Neural-network predictions for possibly hypothetical materials (not first-principles results).

With ML-DFT-r2SCAN, we obtain for AgHf2(PO4)3 (R-3c) an estimated direct gap Eg,dir with spin-orbit coupling included of 4.55 eV. With ML-DFT-HSE06, we obtain for SnGaTaO6 (P42nm) an estimated direct gap Eg,dir with spin-orbit coupling included of 4.05 eV. With ML-r2SCAN+rVV10, we obtain for BaAg2Te2Se6 (P-1) an estimated direct gap Eg,dir with spin-orbit coupling included of 0.88 eV. Calculations on RbBiCl14 (P1) with ML-DFT-HSE06 yield an estimated direct gap Eg,dir with spin-orbit coupling included of 3.44 eV. With ML-DFT-HSE06, we obtain for CeGeSeO6 (P-31c) an estimated direct gap Eg,dir with spin-orbit coupling included of 2.01 eV. Calculations on SrSn(CO3)2 (R-3) with ML-DFT-HSE06 yield an estimated direct gap Eg,dir with spin-orbit coupling included of 4.87 eV. With ML-DFT-HSE06, we obtain for K2CeI4Br2 (C2/m) an estimated direct gap Eg,dir with spin-orbit coupling included of 1.74 eV. Calculations on Sr4SnF10 (I4/m) with ML-DFT-r2SCAN yield an estimated direct gap Eg,dir with spin-orbit coupling included of 5.20 eV. Calculations on ZnCrO4 (zinc chromate(VI)) (F-43m) with ML-GW (G0W0@r2SCAN) yield an estimated direct gap Eg,dir with spin-orbit coupling included of 5.28 eV. With ML-r2SCAN+rVV10, we obtain for Cs4RbI5 (I4/m) an estimated direct gap Eg,dir with spin-orbit coupling included of 4.14 eV. With ML-DFT-HSE06, we obtain for Li3La2DyTe6 (C2/m) (remark: 4f levels left out) an estimated direct gap Eg,dir with spin-orbit coupling included of 1.94 eV. With ML-r2SCAN+rVV10, we obtain for K3YAc2S6 (C2/m) an estimated direct gap Eg,dir with spin-orbit coupling included of 3.13 eV. With ML-DFT-HSE06, we obtain for CsKPtP2 (Cmcm) an estimated direct gap Eg,dir with spin-orbit coupling included of 1.39 eV. Calculations on BiSb3Se2S4 (P21/m) with ML-r2SCAN+rVV10 yield an estimated direct gap Eg,dir with spin-orbit coupling included of 0.80 eV. Calculations on NaTlHgF6 (P1) with ML-DFT-r2SCAN yield an estimated direct gap Eg,dir with spin-orbit coupling included of 2.17 eV. With ML-r2SCAN+rVV10, we obtain for FrDyS2 (C2/c) (remark: 4f levels left out) an estimated direct gap Eg,dir with spin-orbit coupling included of 2.69 eV.